Neural-network predictions (not simulated directly)

We ran ML-r²SCAN+U on LiMg7GeV15O32 (space group P1, No. 1) and found that its bulk modulus is 166 GPa. We ran ML-r²SCAN+rVV10 on Bi2ZnF12 (space group P-1, No. 2) and found that its bulk modulus is 28.4 GPa. We ran ML-r2SCAN on Ga3Ni5CuPb (space group P4/mmm) and found that its bulk modulus is 128 GPa. When sodium tetrahydroborate (space group Ama2, No. 40) is calculated with ML-r2SCAN, the bulk modulus is 19.8 GPa. We ran ML-r²SCAN+rVV10 on CsRh48Te8 (space group P2/m, No. 10) and found that its bulk modulus is 79 GPa. When HfTaAu6 (space group P4/mmm) is calculated with ML-r2SCAN, the bulk modulus is 175 GPa. We ran ML-r2SCAN on HfNi4Ga3 (space group P-6m2) and found that its bulk modulus is 167 GPa. When CdAlGaS4 (space group I-4) is calculated with ML-r²SCAN+rVV10, the bulk modulus is 45.3 GPa. We ran ML-PBEsol on Ti4CoNi4As4Pd (space group Pmm2, No. 25) and found that its bulk modulus is 180 GPa. We ran ML-r2SCAN on Cu6Ni12Ir2Au3 (space group R3, No. 146) and found that its bulk modulus is 197 GPa. We ran ML-r2SCAN on LaGdCo2Sn2C (space group Cm, No. 8) and found that its bulk modulus is 88 GPa. When TcBTeO8 (space group P21) is calculated with ML-r²SCAN+rVV10, the bulk modulus is 33.1 GPa. When PdSb3 (space group Im-3, No. 204) is calculated with ML-PBEsol, the bulk modulus is 83 GPa. We ran ML-r2SCAN on Ba3Zr3Ge2N4 (space group P-4m2, No. 115) and found that its bulk modulus is 80 GPa. We ran ML-r2SCAN on Zr5Zn4Ga2Ir6 (space group P2/m, No. 10) and found that its bulk modulus is 172 GPa. When Mg2TaAu3Sb3 (space group Imm2) is calculated with ML-r2SCAN, the bulk modulus is 90 GPa.